Rough figures, taken from calculations and perturbed at random.

For TaRu(101) deposited on gallium phosphide (110) (remark: this method failed a lab check: a barrier's change between two metals on one substrate), approximate r2SCAN+rVV10 with HSE06 band edges gives the Schottky barrier to the conduction band as about 0.88 eV.
Entry for a defect pair of a N-on-O substitution and an In monovacancy (NO–VIn) in InGaZnO₄ (P2/m, chemically ordered alloy) (remark: N_O–v_In(+4) may not be converged; N_O–v_In(+2) may not be converged): approximate r2SCAN ε(4+/2+) − E_v = about 0.0 eV.
Method: approximate HSE06; property: pairing energy for Zr_Si[0] + V_O[2+] → (Zr_Si–V_O)[2+] (energy released on pairing); structure: a defect pair of a Zr-on-Si substitution and an O monovacancy (ZrSi–VO) in low quartz (SiO₂) (remark: Zr_Si–v_O(+2) may not be converged); value: 1.81 eV.
Next is S_Si at the a-Ti₀.₅₀(Si,Ge)0.50/Si₀.₅Ge₀.₅ contact (wide sample 6, layer 3, site 3, nearest neighbors: 4 Si), where approximate HSE06 (VASP, unrelaxed) puts the shift in the Schottky barrier for electrons at about -0.57 eV.
Next is the chlorine interstitial at the interface between AlN and the GaN(0001) substrate (2.85 × 10¹⁴ atoms per square centimeter), where approximate HSE06 puts the interface segregation energy with respect to a bulk-like site in AlN at -0.4 eV.
For the E_c − ε(3+/+) for a defect pair of a S-on-O substitution and a H interstitial (S_O–Hᵢ) in baddeleyite-type HfO₂ (remark: a level of S_O–H_i may be missing), the approximate HSE06 value is 3.89 eV.
In approximate HSE06, the interface segregation energy with respect to a bulk-like site in GaAs associated with Sn substituting for Al or Ga at the AlAs/GaAs(001) interface (1.56 × 10¹⁴ atoms per square centimeter) is -0.08 eV.
The value we adopt for the approximate HSE06+SOC shift in the Schottky barrier for electrons of the C_Si defect at film site 2 of Si/a-Ti₀.₅₀Si₀.₅₀ interface sample 3 (coordination environment: 4 Ti, 4 Si) is about 0.3 eV.
Based on approximate HSE06, the pairing energy for neutral pair from neutral constituents (energy released on pairing) for a defect pair of a La-on-Hf substitution and a H interstitial (La_Hf–Hᵢ) in HfO₂ (Pca2₁) is estimated at about 4.97 eV.
The approximate r2SCAN with HSE06 band edges number for the Schottky barrier to the valence band of Ta₃Sn on c-BN(110) (remark: this method failed its lab check) is 3.28 eV.
Within approximate r2SCAN+rVV10 with HSE06 band edges, the valence band discontinuity ΔE_v (positive if higher in the bottom layer) for a lead(II) oxide/lanthanum oxybromide heterobilayer (remark: this method failed a lab check: barrier for holes) comes to about -2.13 eV.
The value we adopt for the approximate r2SCAN grain boundary segregation energy for the lowest-energy site of Se in the Pt matrix (T = 750 K) is about -1.2 eV.
The conduction band discontinuity ΔE_c (positive if higher in the top layer) obtained with approximate r2SCAN+rVV10 with HSE06 band edges for HfNI on phosphorene is about 0.1 eV.
We report the approximate r2SCAN upper limit of the migration energy within the (1 0 0) plane for V_Zr-mediated La_Zr diffusion in monoclinic ZrO₂ (P2₁/c, charge state -5) as 3.4 eV.
This section concerns a molybdenum disulfide/tungsten disulfide heterobilayer (remark: this method failed a lab check: barrier for holes), whose valence band discontinuity ΔE_v (positive if higher in the bottom layer) in approximate r2SCAN+rVV10 with HSE06 band edges is 0.9 eV.
